| compound | symmetry | case | theory | remark | result |
|---|---|---|---|---|---|
| SSe | P1, No. 1 | - | ML-r²SCAN and r²SCAN+rVV10 | - | static dielectric constant 7 |
| amorphous SiO2/HfO2 with an oxide layer of 50% Nb and 50% Ga | - | - | ML-r2SCAN meta-GGA | a learned potential made the glass; this method failed a lab check; the HfO2 is largely crystalline | threshold voltage shift 0.00 V |
| R3m BaTiO3(11-20) on Pm-3m KMgH3(110) | - | - | ML-r²SCAN+rVV10 with HSE06 band edges | - | valence-band edge of the film above that of the substrate -1.4 eV |
| AmFeSiO₅ | C2/c, No. 15 | (100) facet | ML-r2SCAN meta-GGA | - | surface energy 0.9 J m-2 |